Estimates, from a fitted model

# ML-estimated hardness [GPa]; ML-estimated bulk modulus [GPa]
Pt5.68Ni0.32 0.99 290
HgAsS2.4Se0.6 (space group C2/m) 0.87 25
Er0.2Mn0.4Ni0.36Rh0.04 4.44 100
SbTe2 0.74 35
V5W16 6.4 280
GdVCo 3.86 90
Zr0.9Y0.1O1.971 13.5 180
Te0.74Se0.26 0.89 20
Ba3MgO9P2 5.9 90
V2Ge0.79P0.21C 4.54 200
GaGeH9C2 1.44 10
CeB12 27.6 220
Pr2HoNbO7 8.0 130
BaCeBi (space group F-43m) 1.76 33
Nd2TiGaC2 6.2 100
AgZr4Au 2.66 120
Si2Pt3 8.6 210
Ti0.4W0.6C 29.8 350
AlSc2Ti 2.77 77
ReB6 34.9 280
Y2Rh2Pd4B (space group Fm-3m) 5.9 160
SmCr2Ge2 4.67 90
HfRh3C 5.5 240
Ba5B3 1.75 16